## Ba2PbSe3 (Immm)
ML-r2SCAN shifted to the HSE06 gap + spin-orbit coupling results
direct optical absorption onset E_onset at 1 μm⁻¹: 2.0 eV

## InAl₂BS₆ (P3₁, trigonal)
ML-r2SCAN shifted to the HSE06 gap results
direct optical absorption onset E_onset at 1 μm⁻¹: 3.4 eV

## CsNb(AsO₄)₂ (C2/m, monoclinic)
ML-r2SCAN shifted to the HSE06 gap results
direct optical absorption onset E_onset at 1 μm⁻¹: 4.5 eV

## C₉H₁₂BrCuN₅O₆ (P1̄, triclinic)
ML-r2SCAN+rVV10 shifted to the HSE06 gap results
direct optical absorption onset E_onset at 1 μm⁻¹: 3.7 eV

## CsTlMgCl₆ (P312, trigonal)
ML-r2SCAN+rVV10 shifted to the HSE06 gap results
direct optical absorption onset E_onset at 1 μm⁻¹: 3.8 eV

## CsRhSeS (R3m, rhombohedral)
ML-r2SCAN shifted to the HSE06 gap results
direct optical absorption onset E_onset at 1 μm⁻¹: 2.1 eV

## YNiB₃O₇ (Cmme, orthorhombic)
ML-r2SCAN+U shifted to the HSE06 gap results
direct optical absorption onset E_onset at 1 μm⁻¹: 5.5 eV

## Cs₂WH₆ (Fm3̄m, cubic)
ML-r2SCAN+U+rVV10 shifted to the HSE06 gap results
direct optical absorption onset E_onset at 1 μm⁻¹: 2.9 eV

## Ba5(AsO4)3F (P63/m)
ML-r2SCAN shifted to the HSE06 gap results
direct optical absorption onset E_onset at 1 μm⁻¹: 6.6 eV

## CsNaInTaO5 (P4/nmm)
ML-r2SCAN shifted to the HSE06 gap results
direct optical absorption onset E_onset at 1 μm⁻¹: 5.1 eV

## KGd(CO₃)₂ (R3̄, rhombohedral)
ML-r2SCAN shifted to the HSE06 gap results
direct optical absorption onset E_onset at 1 μm⁻¹: 6.6 eV

## Tl24H40B2O4 (P-1)
ML-r2SCAN+rVV10 shifted to the HSE06 gap results
direct optical absorption onset E_onset at 1 μm⁻¹: 1.9 eV

## W₂VF₄ (I4/mmm, tetragonal)
ML-r2SCAN+U shifted to the HSE06 gap results
direct optical absorption onset E_onset at 1 μm⁻¹: 2.4 eV

## Li2MnZrO4 (I-4m2)
ML-r2SCAN+U shifted to the HSE06 gap results
direct optical absorption onset E_onset at 1 μm⁻¹: 3.8 eV

## AgBiPtSe₃ (Pm, monoclinic)
ML-r2SCAN shifted to the HSE06 gap results
direct optical absorption onset E_onset at 1 μm⁻¹: 1.0 eV

## TlLa2NpO8 (P2/m)
ML-r2SCAN shifted to the HSE06 gap results
direct optical absorption onset E_onset at 1 μm⁻¹: 2.8 eV

## CaSm₁₄Hf₇Mg₇O₄₄ (P1, triclinic)
ML-r2SCAN shifted to the HSE06 gap results
direct optical absorption onset E_onset at 1 μm⁻¹: 5.2 eV

## Ba₅Pt₂O₉ (P321, trigonal)
ML-r2SCAN shifted to the HSE06 gap results
direct optical absorption onset E_onset at 1 μm⁻¹: 3.9 eV

## lutetium oxyhydroxide (P2₁/m, monoclinic)
ML-r2SCAN shifted to the HSE06 gap results
direct optical absorption onset E_onset at 1 μm⁻¹: 5.8 eV

## C₈H₉N₃O₂ (P1̄, triclinic)
ML-r2SCAN+rVV10 shifted to the HSE06 gap results
direct optical absorption onset E_onset at 1 μm⁻¹: 3.6 eV

## NH4Al4F13 (I-4)
ML-r2SCAN shifted to the HSE06 gap results
direct optical absorption onset E_onset at 1 μm⁻¹: 9.6 eV

## AgAsCdF₆ (P6̄, hexagonal)
ML-r2SCAN shifted to the HSE06 gap results
direct optical absorption onset E_onset at 1 μm⁻¹: 4.9 eV

## C₁₅H₁₂Cl₂N₂ (P1̄, triclinic)
ML-r2SCAN+rVV10 shifted to the HSE06 gap results
direct optical absorption onset E_onset at 1 μm⁻¹: 4.1 eV

## Rb2TeI6 (P21/c)
ML-r2SCAN+rVV10 shifted to the HSE06 gap results
direct optical absorption onset E_onset at 1 μm⁻¹: 2.4 eV

## Ra₅Cu₃Mn₃Ti₅O₂₄ (P1, triclinic)
ML-r2SCAN+U shifted to the HSE06 gap results
direct optical absorption onset E_onset at 1 μm⁻¹: 2.9 eV

## NdPoF (P4/nmm, tetragonal)
ML-r2SCAN shifted to the HSE06 gap results
direct optical absorption onset E_onset at 1 μm⁻¹: 1.2 eV

## LaLu₇O₁₂ (C2/c, monoclinic)
ML-r2SCAN shifted to the HSE06 gap results
direct optical absorption onset E_onset at 1 μm⁻¹: 5.5 eV

## KTa₂PO₁₀ (Pc, monoclinic)
ML-r2SCAN+rVV10 shifted to the HSE06 gap results
direct optical absorption onset E_onset at 1 μm⁻¹: 5.0 eV

## BaBiSe₂F (P4mm, tetragonal)
ML-r2SCAN shifted to the HSE06 gap + spin-orbit coupling results
direct optical absorption onset E_onset at 1 μm⁻¹: 0.7 eV

## MgAu2GeS4 (I-42m)
ML-r2SCAN shifted to the HSE06 gap results
direct optical absorption onset E_onset at 1 μm⁻¹: 1.7 eV

## NaAgThSe3 (Cmcm)
ML-r2SCAN+rVV10 shifted to the HSE06 gap results
direct optical absorption onset E_onset at 1 μm⁻¹: 2.9 eV

## La(OH)₂Br (P2₁/m, monoclinic)
ML-r2SCAN shifted to the HSE06 gap results
direct optical absorption onset E_onset at 1 μm⁻¹: 5.9 eV